Estimates, from a fitted model

Each compound, then its ML-estimated electronic permittivity
As₈Se₀.₀₈S₈.₀₂ is 6.9
Al₀.₁₂Ga₀.₃₈In₀.₅P₀.₉₇N₀.₀₃ is 8.9
Sn₂Fe₃Al₆S₁₄ is 6.1
Fe₁₂Zn₂Ba₂O₂₂ is 4.93
Ni₂Re₂InP₃O₁₅ is 3.67
Cd₂GeS₄ [I4̄2m, tetragonal] is 5.4
EuBi3O6 is 5.6
Ti₀.₇₈Zr₀.₂₂O₂ is 5.7
Fe₁.₀₈Te₀.₃₂Se₀.₆₈ is 10.6
Mn₂LiO₅ is 5.8
LiGa0.85Al0.15Rh4O8 is 6.3
Y₀.₆₄In₀.₁₀₄Zn₀.₀₂₆Au₀.₂₃N is 8.0
CrMn₇O₁₂ is 6.3
GeBi₂O₄ is 5.7
Ba₂Si₅N₈ is 4.45
MnCuF6 is 3.03
AlPMoO₇ is 3.01
Mo₃Mn₆O₂₂ is 5.1